| Crystal | Space group | Functional | Estimated energy band gap [eV] |
|---|---|---|---|
| monoclinic BiInO2 | P2, no. 3 | ML-HSE06 | 0.0 |
| tetragonal Na2SbF7 | I4/m, no. 87 | ML-HSE06 | 6.7 |
| tetragonal CsBe4P3 | P4/mmm, no. 123 | ML-HSE06 | 1.3 |
| orthorhombic C4H8N2O5 | Pnma, no. 62 | ML-HSE06 | 5.6 |
| PtSeS | P21/m | ML-HSE06 | 0.8 |
| orthorhombic InTa3N6 | Pna2_1, no. 33 | ML-HSE06 | 2.3 |
| triclinic Ba2CaLaMg8O14 | P1, no. 1 | ML-HSE06 | 1.6 |
| monoclinic Ba7Ca6Mg3ZrGe6O30 | C2/c, no. 15 | ML-DD-RSH-CAM with spin-orbit coupling | 7.1 |
| AlPaSiO6 | P312 | ML-HSE06 | 4.5 |
| tetragonal Sr2ZnPb3O9 | P4/mmm, no. 123 | ML-HSE06 | 0.5 |
| orthorhombic Cu2AsSeTe2 | Cmc2_1, no. 36 | ML-HSE06 | 0.0 |
| triclinic Zr13ScMn3N7 | P1, no. 1 | ML-HSE06 | 0.0 |
| tetragonal AgInHgBiSe4 | I-4, no. 82 | ML-GW (G₀W₀@HSE06) | 0.3 |
| Ga8Si | P2/c | ML-HSE06 | 0.0 |
| hexagonal Zn3TeSe2 | P6_3/mmc, no. 194 | ML-HSE06 | 1.4 |
| trigonal KCuMgSnS4 | P3_1, no. 144 | ML-HSE06 | 2.3 |